## Li6YAs4H15Pt12 (P-6m2)
ML-DFT (r2SCAN) results
σ_abs/V for a small spherical nanoparticle in water at λ = 700–1350 nm: 7.35 μm²/μm³

## TbAg2In (Fm-3m)
ML-DFT (r2SCAN) results
σ_abs/V for a small spherical nanoparticle in water at λ = 700–1350 nm: 5.90 μm²/μm³

## Rh4PtZn2Sn (P4/mmm)
ML-DFT (r2SCAN) results
σ_abs/V for a small spherical nanoparticle in water at λ = 700–1350 nm: 3.89 μm²/μm³

## TaNb2MoCo2 (Fmm2)
ML-DFT (r2SCAN) results
σ_abs/V for a small spherical nanoparticle in water at λ = 700–1350 nm: 3.15 μm²/μm³

## Sr3Mg7Pt4 (C2/m)
ML-DFT (r2SCAN) results
σ_abs/V for a small spherical nanoparticle in water at λ = 700–1350 nm: 4.57 μm²/μm³

## La4SiSbSe2 (P2/m)
ML-r2SCAN+rVV10 results
σ_abs/V for a small spherical nanoparticle in water at λ = 700–1350 nm: 6.49 μm²/μm³

## Sc4AuTeSe2 (P2/m)
ML-DFT (r2SCAN) results
σ_abs/V for a small spherical nanoparticle in water at λ = 700–1350 nm: 9.4 μm²/μm³

## SrMgInGa2 (I-4m2)
ML-DFT (r2SCAN) results
σ_abs/V for a small spherical nanoparticle in water at λ = 700–1350 nm: 5.41 μm²/μm³

## Sr3W2Al18 (I4/m)
ML-DFT (r2SCAN) results
σ_abs/V for a small spherical nanoparticle in water at λ = 700–1350 nm: 3.73 μm²/μm³

## Ir3InSi (C2/m)
ML-DFT (r2SCAN) results
σ_abs/V for a small spherical nanoparticle in water at λ = 700–1350 nm: 4.51 μm²/μm³

## YGaSi4P3Rh3 (P1)
ML-DFT (r2SCAN) results
σ_abs/V for a small spherical nanoparticle in water at λ = 700–1350 nm: 3.32 μm²/μm³

## Sn8IrGa2 (C2/m)
ML-DFT (r2SCAN) results
σ_abs/V for a small spherical nanoparticle in water at λ = 700–1350 nm: 2.75 μm²/μm³

## La8Cu6Ag2Sn9Pd3 (P4/mmm)
ML-DFT (r2SCAN) results
σ_abs/V for a small spherical nanoparticle in water at λ = 700–1350 nm: 5.93 μm²/μm³

## Sc12Cu6Pt (Im-3)
ML-DFT (r2SCAN) results
σ_abs/V for a small spherical nanoparticle in water at λ = 700–1350 nm: 5.32 μm²/μm³

## YScCo3Cu4Ni42 (P1)
ML-DFT (r2SCAN) results
σ_abs/V for a small spherical nanoparticle in water at λ = 700–1350 nm: 3.65 μm²/μm³

## BaSc2Ga9 (R-3m)
ML-DFT (r2SCAN) results
σ_abs/V for a small spherical nanoparticle in water at λ = 700–1350 nm: 3.19 μm²/μm³

## V3Os (Cmcm)
ML-DFT (r2SCAN) results
σ_abs/V for a small spherical nanoparticle in water at λ = 700–1350 nm: 3.36 μm²/μm³

## ReSc2Cu4Ge2Si2 (Immm)
ML-DFT (r2SCAN) results
σ_abs/V for a small spherical nanoparticle in water at λ = 700–1350 nm: 5.25 μm²/μm³

## Y5Si2 (Pmc21)
ML-DFT (r2SCAN) results
σ_abs/V for a small spherical nanoparticle in water at λ = 700–1350 nm: 5.65 μm²/μm³

## Ba2AuGa4Al3 (I41md)
ML-DFT (r2SCAN) results
σ_abs/V for a small spherical nanoparticle in water at λ = 700–1350 nm: 6.03 μm²/μm³

## Mg4Mn2Sn3 (C2/m)
ML-DFT (r2SCAN) results
σ_abs/V for a small spherical nanoparticle in water at λ = 700–1350 nm: 4.00 μm²/μm³

## La24Ga8Ag3Pd21 (C2/m)
ML-DFT (r2SCAN) results
σ_abs/V for a small spherical nanoparticle in water at λ = 700–1350 nm: 5.70 μm²/μm³

## Hf3TiNi2 (Fd-3m)
ML-DFT (r2SCAN) results
σ_abs/V for a small spherical nanoparticle in water at λ = 700–1350 nm: 4.08 μm²/μm³

## Ir2In3 (P-3m1)
ML-DFT (r2SCAN) results
σ_abs/V for a small spherical nanoparticle in water at λ = 700–1350 nm: 7.46 μm²/μm³

## Sr2Au3Ge (Pmm2)
ML-DFT (r2SCAN) results
σ_abs/V for a small spherical nanoparticle in water at λ = 700–1350 nm: 9.7 μm²/μm³

## Na6DyAlTl3In (Amm2)
ML-DFT (r2SCAN) results
σ_abs/V for a small spherical nanoparticle in water at λ = 700–1350 nm: 4.10 μm²/μm³

## CaMg6Zn4 (P-6m2)
ML-DFT (r2SCAN) results
σ_abs/V for a small spherical nanoparticle in water at λ = 700–1350 nm: 2.91 μm²/μm³

## ScSnCu (P4/nmm)
ML-DFT (r2SCAN) results
σ_abs/V for a small spherical nanoparticle in water at λ = 700–1350 nm: 4.94 μm²/μm³

## LaZn11Al (C2/m)
ML-DFT (r2SCAN) results
σ_abs/V for a small spherical nanoparticle in water at λ = 700–1350 nm: 2.79 μm²/μm³

## In3Rh2Ir (P-3m1)
ML-DFT (r2SCAN) results
σ_abs/V for a small spherical nanoparticle in water at λ = 700–1350 nm: 7.01 μm²/μm³

## W2Ni21B6 (Fm-3m)
ML-DFT (r2SCAN) results
σ_abs/V for a small spherical nanoparticle in water at λ = 700–1350 nm: 4.16 μm²/μm³

## Ag5As2S (Imm2)
ML-DFT (r2SCAN) results
σ_abs/V for a small spherical nanoparticle in water at λ = 700–1350 nm: 9.2 μm²/μm³